Machine-learning estimates, not calculations

zinc blende SiC, Ga-O pair (Ga_Si–Oᵢ) | surrogate hybrid DFT (HSE06) (remark: shallow levels aren't counted) | (0/−) defect level above the top of the valence band 1.19 eV
monoclinic HfO2 (space group P21/c), interstitial Cu next to interstitial Hf | estimated hybrid DFT (HSE06) | E_bind for Fermi level at the host's own trapped hole's level (energy released on pairing) -3.07 eV